ML estimates for real and hypothetical materials (not first-principles results):

The (10-17) surface of KScTe2 (R-3m) was studied in ML-r2SCAN+rVV10, where its surface energy equals 0.4 J/m2.